Surrogate-model predictions

* o-HfO2 (space group Pca21), complex of a Ba atom occupying a Hf site and Ba on the Hf site: surrogate HSE06 pair binding energy (Ba_Hf(-2) + Ba_Hf(-2) → Ba_Hf–Ba_Hf(-4)) 0 eV
* quartz (SiO2) (space group P3221), Mg_Si-Na_Si complex: ML-estimated HSE06 binding energy (attraction positive) for Mg_Si(0) + Na_Si(+1) → Mg_Si–Na_Si(+1) 4.1 eV
* 4H-SiC (space group P63mc), N on C's site next to Pd on C's site: ML-HSE06 (remark: shallow levels aren't counted) transition level for +2/+1 relative to the VBM 0.76 eV
* α-Al2O3, N at a site normally held by O and Ni at an interstitial site on neighbouring sites: ML-predicted HSE06 charge-conserving binding energy for N_O(0) + Ni_i(+1) → N_O–Ni_i(+1) 1.86 eV
* wurtzite GaN, Mn_Ga substitution paired with manganese replacing a gallium atom: ML-HSE06 binding energy (positive if they attract) (Mn_Ga(-1) + Mn_Ga(-1) → Mn_Ga–Mn_Ga(-2)) -0.23 eV
* beta-Ga2O3 (space group C2/m), nitrogen substituting for oxygen paired with rhenium substituting for gallium: ML-HSE06 (remark: shallow levels aren't counted) charge transition level (+1/0) below the conduction band minimum 0.93 eV
* Si-I, interstitial Cr next to interstitial Fe: surrogate HSE06 complex binding energy, Cr_i(+1) + Fe_i(+1) → Cr_i–Fe_i(+2) 0.14 eV
* ZrO2, +3 state of mobile interstitial Mo, tetragonal: ML-estimated HSE06 diffusion barrier 2.45 eV